PbCdZnF6 (P-31c) was studied in ML-hybrid DFT (HSE06), where its ε_inf equals 2.5.

Within ML-HSE06 + spin-orbit coupling, an In0.25Al0.625Ga0.125N/AlGaN (Al content 43.75%) heterostructure, pseudomorphic on AlN(0001) (remark: this method failed a lab check) is found to have a valence band offset Ev(In0.25Al0.625Ga0.125N) − Ev(Al0.4375Ga0.5625N) of 0.3 eV.

Within ML-DFT (r2SCAN), the MoNi4/aluminum nitride (000-1) contact is found to have a γ_int of 2.6 J/m^2.

Within ML-r2SCAN+rVV10 with HSE06 band edges, zirconium ditelluride/monolayer gallium telluride (remark: this method failed a lab check) is found to have a Schottky barrier Φn of 1.4 eV.

Within ML-DFT (r2SCAN), non-crystalline SiZrCaOx (Si:Zr:Ca = 68:23:9) (remark: a learned potential made the glass) is found to have a low-frequency dielectric constant of 7.1.

Within ML-r2SCAN+rVV10 with HSE06 band edges, a Fm-3m tantalum carbide (100) contact on Ia-3 lanthanum oxide (110) (remark: this method failed a lab check) is found to have a Schottky barrier Φn of 1.4 eV.

Within ML-hybrid DFT (HSE06), Sr5Ta4O15 (P-3m1) is found to have an ε_inf of 4.0.

CsSnGeSiP3 (C2) was studied in ML-r2SCAN+rVV10, where its hole mass equals 1.2 m₀.

C2/c CaGa4O7(20-1) on Fm-3m Li2O(111) was studied in ML-r2SCAN+rVV10 (remark: this method failed a lab check), where its ideal work of separation equals 1.4 J/m^2.

Within ML-r2SCAN+rVV10, YAlZn3In3Ga3Te14 (P1) is found to have a ΔEf of -0.5 eV atom⁻¹.

Within ML-r2SCAN+U, SrAlMnFeO6 (R3) (absolute temperature 300 K) is found to have an isotopically pure lattice thermal conductivity of 8 W/m·K.

ZnAl4P4S (P3m1) was studied in ML-r2SCAN and HSE06, where its ε(0) equals 9.

Nd6ErTe8 (Fm-3m) was studied in ML-DFT (PBEsol), where its bulk resistivity at room temperature equals 33 micro-ohm cm.

La6Y2Zn18Co4Pd3 (R-3m) was studied in ML-DFT (r2SCAN), where its ΔEf equals -0.4 eV atom⁻¹.

Within ML-hybrid DFT (HSE06), Er(SiO3)Cl (Fd-3m) (remark: 4f levels left out) is found to have a predicted band gap of 6.5 eV.

SrMgF4 (P2/m) was studied in ML-r2SCAN+rVV10, where its ε(0) equals 8.

Within ML-r2SCAN+rVV10, palladium(111)/monolayer platinum ditelluride is found to have an unrelaxed work of adhesion of 1.9 J/m^2.

a Ti4W3N(100) slab (Pm-3m) was studied in ML-DFT (r2SCAN), where its adsorption energy of CO calculated with the r²SCAN functional equals -3.6 eV.

Within ML-DFT (r2SCAN), W with C in solid solution (750 K) is found to have a free energy change per solute atom on segregation from the bulk to grain boundaries of -2.8 eV.

Within ML-DFT (r2SCAN), a RbBa2SiO4F(110) slab (I4/mcm) is found to have a surface energy of 0.7 J/m^2.

monolayer α-In2Se3 (octahedral In down) on Fe(110) was studied in ML-r2SCAN+rVV10 with HSE06 band edges (remark: this method failed a lab check), where its Schottky barrier Φn equals 0.0 eV.

Within ML-DFT (r2SCAN), the Sc3RuC4/4H-SiC(000-1) contact is found to have a γ_int of 1.5 J/m^2.

Within ML-r2SCAN+rVV10, iron(110)/monolayer arsenene is found to have an unrelaxed work of adhesion of 1.8 J/m^2.

YMg2SnPd3 (C2/m) was studied in ML-DFT (r2SCAN), where its predicted band gap equals 0.0 eV.